Surrogate-model predictions

We ran ML-estimated r²SCAN+rVV10 on the Pt2Si(112) (I4/mmm)/SrNb4O6(001) (P4/mmm) interface and found that its W_sep is 1.9 J/m^2.

When P4/mbm Ta3B2(110) on P42/nmc HfO2(100) is calculated with ML-estimated r²SCAN+rVV10 (remark: this method failed a lab check: work of separation), the W_sep is 2.4 J/m^2.

When the Cu(110) (Fm-3m)/Mo3Ga(111) (Pm-3n) interface is calculated with ML-estimated r²SCAN+rVV10, the W_sep is 4.2 J/m^2.

We ran ML-estimated r²SCAN+rVV10 on P4/mmm CoPt(001) on I41md NbP(103) and found that its W_sep is 4.1 J/m^2.

We ran ML-estimated r²SCAN+rVV10 on the YH2(111) (Fm-3m)/Cd(10-11) (P63/mmc) interface and found that its W_sep is 1.4 J/m^2.

We ran ML-estimated r²SCAN+rVV10 on the RuAl(111) (Pm-3m)/Ca2SnO4(010) (Pbam) interface (remark: this method failed a lab check: work of separation) and found that its W_sep is 2.6 J/m^2.

We ran ML-estimated r²SCAN+rVV10 on the Ca(100) (Fm-3m)/NbAs(001) (I41md) interface and found that its W_sep is 2.3 J/m^2.

When the C40-structured NbSi2(0001)/Zn(0001) interface is calculated with ML-estimated r²SCAN+rVV10 (remark: this method has passed no lab check, and failed one on pairs that react), the W_sep is 2.2 J/m^2.

When Pm-3m HoMg(110) on I4/mcm Hf2Ge(112) is calculated with ML-estimated r²SCAN+rVV10, the W_sep is 2.7 J/m^2.

We ran ML-estimated r²SCAN+rVV10 on the CuRhO2(10-14) (R-3m)/AgScO2(01-12) (R-3m) interface and found that its W_sep is 2.3 J/m^2.

When the YSi2(001) (I41/amd)/Hg3S2Cl2(100) (I213) interface is calculated with ML-estimated r²SCAN+rVV10 (remark: this method failed a lab check: work of separation), the W_sep is 0.9 J/m^2.

We ran ML-estimated r²SCAN+rVV10 on the IrO2(101) (P42/mnm)/CrB4(100) (Pnnm) interface and found that its W_sep is 3.7 J/m^2.